{"compound": "NbN(100) contact to ML GeSe", "method": "ML-r²SCAN+rVV10 with HSE06 band edges", "remark": "this method failed a lab check", "electron barrier [eV]": 0.5}
{"compound": "film of tetragonal Sn(101) on trigonal CaZn2As2(0001)", "method": "ML-r²SCAN+rVV10 with HSE06 band edges", "remark": "this method failed a lab check", "electron barrier [eV]": 1.0}
{"compound": "KMgAu10", "space_group": "Pmmm", "method": "ML-DFT-r2SCAN", "predicted band gap [eV]": 0.0}
{"compound": "AgAlSnTe4", "space_group": "I-4", "method": "ML-r²SCAN and r²SCAN+rVV10", "static permittivity": 12}
{"compound": "interface between Ce(001) and NaCl(110)", "method": "ML-r²SCAN+rVV10 with HSE06 band edges", "electron barrier [eV]": 1.3}
{"compound": "ordered MgNb2In1.75Ga3.25", "space_group": "P21/m", "method": "ML-DFT-r2SCAN", "plasma frequency [eV]": 2.1}
{"compound": "Y4TaN5", "space_group": "I4/m", "method": "ML-DFT-r2SCAN", "shear modulus [GPa]": 143}
{"compound": "Co2InSnO6", "space_group": "R3", "method": "ML-r²SCAN+U", "bulk modulus [GPa]": 192}
{"compound": "BaCd7P12", "space_group": "R-3", "method": "ML-DFT-r2SCAN", "static permittivity": 18}
{"compound": "N3Mo(AsO4)6", "space_group": "P1", "method": "ML-r²SCAN+U", "mean electron mass [electron masses]": 15}
{"compound": "CaNd2O6", "space_group": "P-31m", "system": "(10-11) surface, from the bulk band edges", "method": "ML-DFT-HSE06", "remark": "4f levels left out", "ionization potential [eV]": 6.2}
{"compound": "a-Si0.74La0.15B0.11O0.34N1.02", "method": "ML-r²SCAN+rVV10", "remark": "a learned potential made the glass", "Young's modulus [GPa]": 158}
{"compound": "BaSc2HfInCO", "space_group": "P4/nmm", "method": "ML-DFT-r2SCAN", "plasma frequency [eV]": 2.4}
{"compound": "amorphous Si72W28 oxynitride with 37% N", "method": "ML-DFT-r2SCAN", "remark": "a learned potential made the glass", "static dielectric constant": 8}
{"compound": "monolayer Bi2Te3 on TiN(100)", "method": "ML-r²SCAN+rVV10 with HSE06 band edges", "remark": "this method failed a lab check", "electron barrier [eV]": -0.9}
{"compound": "InP/Hg0.375Mg0.625S, strained to InAs0.875P0.125 (001)", "method": "ML-HSE06 with spin–orbit coupling", "remark": "this method failed a lab check", "hole barrier from the first layer into the second [eV]": 0.8}
{"compound": "Ag7KAl8O16", "space_group": "P-6m2", "method": "ML-DFT-HSE06", "predicted band gap [eV]": 2.8}
{"compound": "crystalline LuN on amorphous HfO2 with 4.5 O/nm² between them", "method": "ML-DFT-r2SCAN", "remark": "a learned potential made the glass", "unrelaxed work of separation [J/m²]": 4.4}
{"compound": "Sc(0001) contact to ML MoSSe (S side down)", "method": "ML-r²SCAN+rVV10", "unrelaxed work of separation [J/m²]": 3.0}
{"compound": "a-Si13Ge3Te63Se21", "method": "ML-r²SCAN+D3", "remark": "a learned potential made the glass", "formation energy [eV/atom]": 0.0}
{"compound": "Ag2PCrS4", "space_group": "I-4", "system": "(101) surface", "method": "ML-r²SCAN+rVV10", "surface energy [J/m²]": 0.5}
{"compound": "ZnNiSb6", "space_group": "Pn-3", "system": "V_Zn (q = 0), Zn-rich", "method": "ML-DFT-r2SCAN", "defect formation energy [eV]": 0.8}
{"compound": "film of cubic BaMoO3(100) on tetragonal ZrO2(001)", "method": "ML-r²SCAN+rVV10 with HSE06 band edges", "remark": "this method failed a lab check", "electron barrier [eV]": 1.2}
{"compound": "GaSiO3", "space_group": "P-31m", "system": "V_O, in the growth that favours it most", "method": "ML-r²SCAN with HSE06 band edges", "remark": "further charges may be stable", "formation energy with Fermi level in mid gap [eV]": 2.2}